Surrogate-model predictions

- zinc-blende SiC, complex formed by a substitutional vanadium impurity at the silicon site and hydrogen at an interstitial site: ML-HSE06 (remark: shallow levels aren't counted) trap level Et − Ev (0/+1) 1.2 eV
- HfO₂ (space group P2₁/c), migration of the As_O–V_O pair, monoclinic, singly negative: ML-predicted r²SCAN migration barrier 3.25 eV
- m-ZrO₂, complex formed by a substitutional sodium impurity at the zirconium site and copper at an interstitial site: surrogate HSE06 (remark: shallow levels aren't counted) trap level Et − Ev (−4/−2) 5.19 eV
- theta-Al₂O₃, complex formed by beryllium at an interstitial site and manganese at an interstitial site: ML-estimated HSE06 pair binding energy for EF at the CBM (> 0 is attractive) 0.66 eV
- GaN, complex formed by a substitutional oxygen impurity at the nitrogen site and lithium at an interstitial site: surrogate HSE06 pair binding energy for neutral pair from neutral constituents (> 0 is attractive) -0.33 eV